Estimates for ideal, clean interfaces

| Crystal | Theory | Remark | Work of separation [J/m2] |
|---|---|---|---|
| Cu3Au(100) on top of K2Se(110) | ML-r²SCAN+rVV10 | this method failed a lab check: work of separation | 0.9 |
| Fm-3m Ca(110) on Cm ScAl3N4(010) [wurtzite (11-20)] | ML-r²SCAN+rVV10 | this method failed a lab check: work of separation | 1.46 |
| Rh(001)/tetragonal zirconia-type ZrO2(001) stack | ML-r²SCAN+rVV10 | this method failed a lab check: a work of adhesion's change between two substrates | 1.77 |
| Pd3Sn(111) on top of LaB6(111) | ML-r²SCAN+rVV10 | - | 2.48 |
| P6/mmm HfB2(10-11) on P63/mmc Zr2InN(0001) | ML-r²SCAN+rVV10 | - | 4.36 |
| Pmmn Cu3Al(021) on Fm-3m ScSb(100) | ML-r²SCAN+rVV10 | - | 1.74 |
| P4/mmm MnAl(001) on P-4m2 Ga2AsP(100) [zincblende (110)] | ML-r²SCAN+rVV10 | this method failed a lab check: work of separation | 2.36 |
| LaRu2(110) on top of LaCd(110) | ML-r²SCAN+rVV10 | - | 2.91 |
| Ta2Se(001) on top of TiB(001) | ML-r²SCAN+rVV10 | - | 1.35 |
| R3m ZrCl2(0001) on Pm-3m RbCaF3(110) | ML-r²SCAN+rVV10 | - | 0.19 |
| Si2CN4(100) on top of BaMg2Sb2(0001) | ML-r²SCAN+rVV10 | - | 1.2 |
| Pb(001)/Al-ended Ti3AlC2(0001) stack | ML-r²SCAN+rVV10 | this method has passed no lab check, and failed one on pairs that react | 1.23 |
| R3m MoS2(0001) on F-43m CdS(111)B | ML-r²SCAN+rVV10 | - | 0.35 |
| Xe(110) on top of Ba2BiSbO6(11-20) | ML-r²SCAN+rVV10 | - | 0.19 |
| Fm-3m Co2FeAl(111) on Fm-3m Rh(100) | ML-r²SCAN+rVV10 | - | 4.9 |
| Sr2SnS4(010) on top of Sc2Te3(001) | ML-r²SCAN+rVV10 | - | 0.74 |
| LiNbO2(0001) on top of ScAlN2(100) [wurtzite (11-20)] | ML-r²SCAN+rVV10 | - | 1.61 |
| RuAl(111) on top of Y2C(0001) | ML-r²SCAN+rVV10 | - | 3.52 |
| P63/mcm Zr5Al3C(10-10) on P41212 MgAs4(100) | ML-r²SCAN+rVV10 | this method failed a lab check: work of separation | 1.99 |
| KI(110) on top of Sr3SiO(100) | ML-r²SCAN+rVV10 | - | 0.55 |
| CoF2(100) on top of CuRhO2(10-14) | ML-r²SCAN+rVV10 | - | 1.46 |
| P-4m2 AlInP2(001) [zincblende (100)] on Fd-3m C(100) | ML-r²SCAN+rVV10 | - | 3.14 |
| TlBiTe2(0001) on top of rhombohedral Al2O3(01-12) | ML-r²SCAN+rVV10 | - | 0.4 |
| CuAu(101)/YVO4(110) stack | ML-r²SCAN+rVV10 | this method failed a lab check: a work of adhesion's change between two substrates | 0.61 |